Estimates for ideal, clean interfaces

We ran estimated r²SCAN+rVV10 on P-421c Pd4S (001)/Fm-3m BaTe (100) (remark: this method failed a lab check: work of separation) and found that its work of separation is 1.76 J/m².
We ran estimated r²SCAN+rVV10 on P63/mmc Dy (0001)/I41/amd ThSiO4 (100) (remark: this method failed a lab check: work of separation) and found that its work of separation is 1.83 J/m².
We ran estimated r²SCAN+rVV10 on Ca(001) on C-ended Ti3AlC(111) (antiperovskite structure) (remark: this method has passed no lab check, and failed one on pairs that react) and found that its work of separation is 2.32 J/m².
When Fm-3m PaAs(100) on Pm-3m ThRh3(100) is calculated with estimated r²SCAN+rVV10, the work of separation is 5.25 J/m².
We ran estimated r²SCAN+rVV10 on Im-3m Mo (110)/Pnma SrY2O4 (101) (remark: this method failed a lab check: work of separation) and found that its work of separation is 1.5 J/m².
When P21/m TaSe3 (001)/Fm-3m Rb2O (110) is calculated with estimated r²SCAN+rVV10 (remark: this method failed a lab check: work of separation), the work of separation is 1.06 J/m².
When R-3m SnSb2Te4 (0001)/Fm-3m CeO2 (110) is calculated with estimated r²SCAN+rVV10, the work of separation is 0.39 J/m².
When P4/mbm V3B2(110) on P6/mmm NbB2(0001) is calculated with estimated r²SCAN+rVV10, the work of separation is 6.49 J/m².
When P63/mmc Nb4AlC3 (0001)/P42/mnm MoO2 (101) is calculated with estimated r²SCAN+rVV10, the work of separation is 3.68 J/m².
When Cmcm TaB (001)/C2/m In2Ge2O7 (111) is calculated with estimated r²SCAN+rVV10 (remark: this method failed a lab check: work of separation), the work of separation is 3.06 J/m².
We ran estimated r²SCAN+rVV10 on P6/mmm TaB2 (10-12)/Fd-3m LaRu2 (100) and found that its work of separation is 4.11 J/m².
When F-43m CdS (100)/Pnma SrSnO3 (010) is calculated with estimated r²SCAN+rVV10, the work of separation is 1.31 J/m².
We ran estimated r²SCAN+rVV10 on I4/mmm WSi2(101) on P42/mnm GeO2(110) (remark: this method failed a lab check: work of separation) and found that its work of separation is 1.21 J/m².
We ran estimated r²SCAN+rVV10 on C2/m Sr2Ru3O10 (10-1)/I4/mmm TiAl3 (001) and found that its work of separation is 5.12 J/m².
When Pm-3m TaIr3(111) on Fm-3m PbF2(111) is calculated with estimated r²SCAN+rVV10 (remark: this method failed a lab check: work of separation), the work of separation is 1.17 J/m².
When P63/mmc Be(0001) on P21/c Ag2SiS3(10-1) is calculated with estimated r²SCAN+rVV10 (remark: this method failed a lab check: work of separation), the work of separation is 0.63 J/m².
When C2/m Nb6C5 (11-1)/P4/mmm FePt (101) is calculated with estimated r²SCAN+rVV10, the work of separation is 3.19 J/m².
We ran estimated r²SCAN+rVV10 on F-43m ScNiSb(110) on P21/c As2Se3(010) and found that its work of separation is 1.21 J/m².
When P6/mmm VB2 (10-11)/Pmn21 AgCu2PS4 (010) is calculated with estimated r²SCAN+rVV10 (remark: this method failed a lab check: work of separation), the work of separation is 1.26 J/m².
When Im-3m Mo (110)/I41/amd LuVO4 (100) is calculated with estimated r²SCAN+rVV10 (remark: this method failed a lab check: work of separation), the work of separation is 1.35 J/m².
When Fm-3m Rh (100)/P4/nmm ZrS (001) is calculated with estimated r²SCAN+rVV10, the work of separation is 2.73 J/m².
When I-42d SiO2 (001)/Fm-3m HoN (100) is calculated with estimated r²SCAN+rVV10, the work of separation is 2.81 J/m².
When P63mc MoN(11-20) on Cmcm CrB(021) is calculated with estimated r²SCAN+rVV10, the work of separation is 5.53 J/m².
We ran estimated r²SCAN+rVV10 on Fd-3m Bi2Ru2O7 (110)/Fm-3m SrF2 (110) (remark: this method failed a lab check: work of separation) and found that its work of separation is 0.82 J/m².